InCoF6 (R-3) was studied in ML-r²SCAN, where its hole effective mass equals 12.7 m_0.
Within ML-r²SCAN+rVV10, ReNCl9 (P-1) is found to have a hole effective mass of 9.7 m_0.
Within ML-r²SCAN+rVV10, Ge13H12N2O4Cr2 (P-1) is found to have a hole effective mass of 5.4 m_0.
Within ML-r²SCAN, Pb2MgUO6 (P21/c) is found to have a hole effective mass of 1.39 m_0.
Within ML-r²SCAN+U, SrVGaO6 (C2/c) is found to have a hole effective mass of 4.6 m_0.
Within ML-r²SCAN, PtSi7O16 (P42/mmc) is found to have a hole effective mass of 1.80 m_0.
Within ML-r²SCAN, Li6WN4 (P63mc) is found to have a hole effective mass of 2.56 m_0.
Within ML-r²SCAN+rVV10, K3NiPb2O3 (Pca21) is found to have a hole effective mass of 2.50 m_0.
Ca3Pb4Se7 (R3) (carriers: holes) was studied in ML-HSE06 with spin-orbit coupling where it matters, averaged at 300 K, over all directions, where its direction-averaged hole mass from HSE06 equals 0.45 m_0.
Ba3Ag9B7S18 (P-3m1) was studied in ML-r²SCAN, where its hole effective mass equals 1.34 m_0.
Within ML-r²SCAN+U+rVV10, TlPoH2Br8 (P-1) is found to have a hole effective mass of 3.01 m_0.
Within ML-r²SCAN+rVV10, AlGdP2Se6 (P21) is found to have a hole effective mass of 1.23 m_0.